Machine-learning estimates, not calculations

Q: What does ML-predicted HSE06 give for the nearest-neighbour pair of one Be atom in place of a host Hf atom and C occupying one O site in monoclinic HfO2?
A: The binding energy (positive if they attract) (between neutral defects) is 6.41 eV.

Q: What does surrogate HSE06 give for the first-neighbour pair formed by Ti occupying one Ga site and a single W atom replacing Ga in β-Ga2O3 (C2/m)?
A: The binding energy for Ti_Ga(+1) + W_Ga(+2) → Ti_Ga–W_Ga(+3) is -0.68 eV.

Q: What does ML-HSE06 give for the Si_C-C_i pair in diamond (C) (remark: shallow levels aren't counted)?
A: The location of ε(+1/0) above the valence band edge is 1.18 eV.

Task: estimate the estimated HSE06 result for Se at a site normally held by Si immediately neighbouring a single Ga atom replacing Si in 4H-SiC (remark: shallow levels aren't counted).
Answer: transition level above valence band (+1/0) 2.38 eV

Q: What does ML-HSE06 give for a complex of silver at a silicon site and zinc replacing a silicon atom in Si-I?
A: The pair binding energy at total charge +1 is 1.73 eV.

Task: estimate the estimated HSE06 result for substitutional B on the Zn site paired with substitutional N on the O site at nearest-neighbour distance in zincite (ZnO).
Answer: binding energy associated with B_Zn(+1) + N_O(+3) → B_Zn–N_O(+4) 0.2 eV

Task: estimate the ML-predicted HSE06 result for I occupying one As site and the Re-on-Ga substitution side by side in zinc-blende GaAs (remark: shallow levels aren't counted).
Answer: E_C − ε(+2/+1) 0.71 eV

Q: What does estimated HSE06 give for the 1NN complex of Zr occupying one Be site with a vacant O site in wurtzite BeO?
A: The complex binding energy for total charge -2 is 5.97 eV.

Q: What does ML-HSE06 give for the 1NN complex of one H atom in an interstitial position with one Sc atom in place of a host Ti atom in rutile TiO2?
A: The binding energy for E_F pinned at mid-gap is 0.04 eV.

Task: estimate the surrogate HSE06 result for Al on Ge's site next to interstitial Li in quartz-type GeO2.
Answer: binding energy (positive if they attract) (between neutral defects) 4.98 eV

Q: What does estimated r2SCAN give for Cu substituting Al and migrating via a Al vacancy in the -5 charge state in Al2O3 (corundum)?
A: The migration barrier is 2.23 eV.

Q: What does ML-predicted HSE06 give for an Al atom occupying a Si site paired with interstitial Li in β-Si3N4?
A: The binding energy (positive if they attract) (between neutral defects) is 5.33 eV.

Q: What does ML-HSE06 give for Ti on interstitial sites carrying total charge +2 in ZrO2 (tetragonal)?
A: The migration barrier is 2.08 eV.

Q: What does ML-predicted HSE06 give for tantalum substituting for aluminum complexed with a vanadium interstitial in AlN?
A: The Eb (> 0 is attractive) for Ta(Al)[2+] + vanadium(i)[3+] ⇌ (Ta(Al)-vanadium(i))[5+] is -2.41 eV.

Task: estimate the ML-estimated r2SCAN result for vacancy-mediated As diffusion in Au (Fm-3m) (fcc, on Au's site, paired with a vacancy of Au).
Answer: rate-limiting migration barrier 0.32 eV

Q: What does ML-estimated HSE06 give for a nearest-neighbor pair of selenium substituting for oxygen and aluminum substituting for silicon in HfSiO4 (I41/amd)?
A: The charge-conserving binding energy for Al_Si(-1) + Se_O(+1) → Al_Si–Se_O(0) is 0.88 eV.

Task: estimate the ML-HSE06 result for Sn substituting for La directly beside a single C atom replacing O in rhombohedral LaAlO3 (R-3c) (remark: shallow levels aren't counted).
Answer: +3/+1 thermodynamic level (from VBM) 2.76 eV

Q: What does surrogate HSE06 give for a complex of a F interstitial and interstitial H in HfZrO4 (Pc) (an ordered alloy)?
A: The E_B (neutral) is 4.54 eV.

Task: estimate the estimated HSE06 result for the first-neighbour pair formed by the V_O defect and interstitial Mn in c-In2O3.
Answer: fixed-charge binding energy for v_O(+1) + Mn_i(0) + e⁻ → v_O–Mn_i(0) 0.89 eV

Task: estimate the ML-estimated r2SCAN result for the 0 state of Ge_int in GaP (F-43m) (zinc-blende).
Answer: migration barrier 0.74 eV

Q: What does surrogate r2SCAN give for vacancy-mediated Ta diffusion in ZnS (F-43m) (zinc-blende, on Zn's site, paired with a vacancy of Zn, charge -2)?
A: The diffusion barrier is 1.55 eV.

Task: estimate the ML-HSE06 result for a nearest-neighbor pair of a Cr atom at an interstitial site and Sc at a Ga site in wurtzite GaN.
Answer: binding energy of the +1 complex 0.37 eV

Q: What does ML-predicted HSE06 give for C on N's site next to Mg on B's site in bulk hexagonal BN?
A: The stabilization energy of the pair in C_N(0) + Mg_B(-1) → C_N–Mg_B(-1) is 0.2 eV.

Task: estimate the ML-predicted HSE06 result for the -1 state of Br_i in SiO2 (α-quartz).
Answer: migration enthalpy 0.25 eV